# A fitted model's guesses for real and hypothetical materials

Formula; Symmetry; Method; Formation enthalpy [eV atom⁻¹]
Mg17Al11Pb; Cm; ML-r2SCAN; 0.00